Estimates, from a fitted model

# ML-estimated atomic volume Ω [Å³]; ML-estimated polycrystalline Young's modulus [GPa]; ML-estimated thermal expansion coefficient [10⁻⁶ K⁻¹]; ML-estimated incompressibility [GPa]; ML-estimated Debye temperature [kelvins]
CaF2Fe6O24Si3Y6 [P3, no. 143], 11.98, 149, 7.8, 150, 502
EuSi2(ON)2, 12.77, 168, 7.2, 110, 508
Cs2F12Mn3Zr [R-3m, no. 166], 16.34, 57, 17.1, 51, 295
Ti2WB2 [P4/mbm], 11.35, 450, 6.5, 250, 645
F6MgNiSr, 13.11, 90, 14.3, 73, 428
BrC2HgN3S2, 19.24, 19.1, 25.5, 14, 163
O6ReSi2 [P4_2/mnm, no. 136], 10.24, 261, 5.1, 180, 627
Bi3O9RbZn4, 16.25, 69, 11.9, 57, 254
Al3GeNa3S3Te, 24.0, 41.1, 20.5, 29, 259
Dy9Fe10Ge10, 18.10, 136, 12.0, 100, 308
IrSiTe, 18.96, 217, 7.7, 150, 356
Fe3Ge5Y2, 16.39, 144, 14.2, 120, 346
BaC2H2O4, 12.53, 32.0, 22.0, 29, 271
B10N3Cl5, 14.10, 64, 15.3, 32, 437
H8K4NiP6Se22, 23.9, 19.3, 24.9, 15, 163
Ba2InCrO4, 16.93, 103, 11.3, 80, 302